Estimates, from a fitted model

Table. ML-estimated highest Raman-active frequency [wavenumbers].
zinc monoiodide 240
KTaMoO6 1000
Cs5In3Se7 220
Ta3O10Cl3 1000
NaFe(SO4)2 1300
Zr2SiSe 360
SrLaGaS4 390
AgVSe6As2 340
O0.02Yb0.98 130
CuRh0.8Ca0.2O2 660
Sm3S(ClO2)3 1000
LuGeBiS5 390
Se2N5O 1900
KHS2O6F2 1800
Cd2Si 210
Ba0.9Sr0.1Mn2As2 230